Estimated by a model fitted to DFT

Formula & Symmetry & System & Theory & Remark & Donor level (+1/0) above E$_v$ [eV] \\
\hline
monoclinic hafnia & No. 14 & carbon interstitial defect complexed with substitutional tin on the hafnium site & ML-HSE06 hybrid DFT & shallow levels aren't counted & 3.05 \\